Machine-learning estimates for materials that may not exist (not first-principles results).

formula, symmetry, case, theory, remark, ε(−1/0) − E_v [eV]
SrZrO3, I4/mcm, N substitutional on O, ML-HSE, further charges may be stable, 2.01
GaP3N6, P-1, N interstitial, ML-HSE, further charges may be stable, 2.51
Be5Te3Se2, I-4m2, Li on Be's site, ML-HSE, further charges may be stable, 0.10
Sr3LaWN5, P21/c, C substitutional on N, ML-r2SCAN with HSE06 band edges, further charges may be stable, 1.10
Cu2CdGeSe4, I-42m, Co on Cd's site, ML-HSE, further charges may be stable, 1.05
MgHgSn2As4, I-4, Cu substitutional on Sn, ML-r2SCAN+rVV10 with HSE06 band edges, further charges may be stable, 0.14
Sr7Hf(BO3)6, R-3, Ni substitutional on Hf, ML-r2SCAN with HSE06 band edges, further charges may be stable, 1.67
Zn3CdTe4, P-43m, N substitutional on Te, ML-r2SCAN+rVV10 with HSE06 band edges, further charges may be stable, 0.08
CaV2O6, C2/m, N substitutional on O, ML-r2SCAN with HSE06 band edges, further charges may be stable, 2.32
In(OH)3, R-3, In interstitial, ML-r2SCAN with HSE06 band edges, further charges may be stable, 4.49
BeGeSb2, I-42d, N substitutional on Ge, ML-r2SCAN with HSE06 band edges, further charges may be stable, 0.15
ThZr3O8, I-42m, Si substitutional on Zr, ML-DD-RSH-CAM, further charges may be stable, 5.70
triclinic CaGe2O5, -, Li substitutional on Ca, ML-HSE, further charges may be stable, 0.96
β-CaB4O7, -, N substitutional on O, ML-r2SCAN with HSE06 band edges, further charges may be stable, 2.50
Y2(CN2)3, C2/m, Cu in an interstitial position, ML-HSE, further charges may be stable, 3.02
Cu2B2SeS3, C2, S vacancy defect, ML-HSE, further charges may be stable, 1.45